Surrogate-model predictions

surrogate r2SCAN+rVV10 run on CaAg(001)/Rb2PtS2(011) interface (remark: this method failed a lab check: work of separation) finished: interfacial work of separation = 0.58 J/m^2
surrogate r2SCAN+rVV10 run on YGe(010)/Cu3Sn(001) interface finished: interfacial work of separation = 2.21 J/m^2
surrogate r2SCAN+rVV10 run on PrScO3(100)/SrTiO3(110) interface finished: interfacial work of separation = 2.81 J/m^2
surrogate r2SCAN+rVV10 run on Ibam V6Si5(010) on P-6m2 WC(10-10) finished: interfacial work of separation = 4.38 J/m^2